Estimates from a network trained on simulations for materials that may not exist (not calculations).

With ML-r2SCAN+rVV10, we obtain for hexagonal MoS$_2$(0001) covered by cubic KHgF$_3$(100) (remark: this method failed a lab check) a work of separation (WoS) of 0.5 J/m2.

Calculations on hexagonal WSe$_2$(0001) covered by orthorhombic ScAlO$_3$(100) with ML-r2SCAN+rVV10 (remark: this method failed a lab check) yield a work of separation (WoS) of 0.4 J/m2.

With ML-r2SCAN+rVV10, we obtain for P-3m1 SrZn2As2(10-11) on Fm-3m NaCl(100) (remark: this method failed a lab check) a work of separation (WoS) of 0.4 J/m2.

Calculations on tetragonal Ni$_3$P(110) covered by cubic TbHg(100) with ML-r2SCAN+rVV10 (remark: this method failed a lab check) yield a work of separation (WoS) of 3.3 J/m2.